Surrogate-model predictions

A molybdenum atom occupying an indium lattice site paired with interstitial copper (Mo$_\text{In}$–Cu$_\text{i}$) in bixbyite In$_{2}$O$_{3}$ was studied in surrogate HSE06, where its binding energy (positive if they attract) (Mo_In(+3) + Cu_i(+2) → Mo_In–Cu_i(+5)) equals -1.93 eV. A zinc atom occupying a titanium lattice site paired with interstitial iron (Zn$_\text{Ti}$–Fe$_\text{i}$) in anatase TiO$_{2}$ was studied in surrogate HSE06, where its binding energy (positive if they attract) (Zn_Ti(-2) + Fe_i(+2) → Zn_Ti–Fe_i(0)) equals 0.82 eV. A barium atom occupying a tungsten lattice site paired with a carbon atom occupying a selenium lattice site (BaW–CSe) in 2H-WSe$_{2}$ was studied in ML-estimated HSE06 (remark: shallow levels aren't counted), where its transition level above valence band (0/-1) equals 0.71 eV. Interstitial titanium (Ti$_\text{i}$) diffusion in ZrO$_{2}$ (space group P2$_{1}$/c) (monoclinic, q=+3) was studied in ML-predicted r2SCAN, where its migration barrier equals 2.4 eV. Within surrogate HSE06, an yttrium atom occupying a gallium lattice site paired with interstitial chlorine (Y$_\text{Ga}$–Cl$_\text{i}$) in β-Ga$_{2}$O$_{3}$ (space group C2/m) (remark: shallow levels aren't counted) is found to have a transition level above valence band (+1/0) of 2.65 eV. Within estimated HSE06, an aluminum atom occupying a gallium lattice site paired with a scandium atom occupying a zinc lattice site (AlGa–ScZn) in InGaZnO$_{4}$ (space group P2/m) (ordered alloy phase) is found to have a binding energy (positive if they attract) (Fermi level at the conduction band's bottom) of 0.04 eV. Fluorine at a substitutional site paired with platinum at a substitutional site (FSi–PtSi) in Si was studied in ML-estimated HSE06 (remark: shallow levels aren't counted), where its transition level above valence band (+1/0) equals 0.63 eV. Within ML-predicted HSE06, an yttrium atom occupying a silicon lattice site paired with interstitial beryllium (Y$_\text{Si}$–Be$_\text{i}$) in beta-Si$_{3}$N$_{4}$ is found to have a binding energy (positive if they attract) (Y_Si(-1) + Be_i(+2) → Y_Si–Be_i(+1)) of 2.14 eV. La on Hf's site next to Te on O's site in HfZrO4 (space group Pc) (an ordered alloy) was studied in surrogate HSE06, where its binding energy (positive if they attract) (between neutral defects) equals 1.64 eV. A missing oxygen atom paired with interstitial vanadium in ZnO was studied in ML-HSE06, where its binding energy (positive if they attract) (v_O(0) + vanadium_i(+2) → v_O–vanadium_i(+2)) equals 0.45 eV. Within ML-HSE06, a molybdenum atom occupying a copper lattice site paired with an antimony atom occupying a copper lattice site (MoCu–SbCu) in Cu$_{2}$O (space group Pn-3m) (remark: shallow levels aren't counted) is found to have a transition level below conduction band (+3/+2) of 1.74 eV. Within ML-predicted HSE06, Na on Mo's site next to a vacancy of S in 2H-MoS2 (space group P63/mmc) (remark: shallow levels aren't counted) is found to have a transition level below conduction band (-1/-2) of 0.53 eV. Within estimated r2SCAN, interstitial tungsten (W$_\text{i}$) diffusion in GeO$_{2}$ (space group P4$_{2}$/mnm) (rutile, q=+4) is found to have a migration barrier of 2.34 eV. Within surrogate HSE06, interstitial carbon paired with interstitial hydrogen (C$_\text{i}$–H$_\text{i}$) in ZnTe is found to have a binding energy (positive if they attract) (C_i(0) + H_i(+1) → C_i–H_i(+1)) of 1.09 eV. Within ML-HSE06, a niobium atom occupying a hafnium lattice site paired with interstitial sodium (Nb$_\text{Hf}$–Na$_\text{i}$) in baddeleyite-type HfO$_{2}$ (remark: shallow levels aren't counted) is found to have a transition level above valence band (+1/0) of 4.17 eV. Within surrogate HSE06, a lithium atom occupying a cadmium lattice site paired with interstitial manganese (Li$_\text{Cd}$–Mn$_\text{i}$) in CdTe is found to have a binding energy (positive if they attract) (Li_Cd(-1) + Mn_i(+2) → Li_Cd–Mn_i(+1)) of 0.88 eV.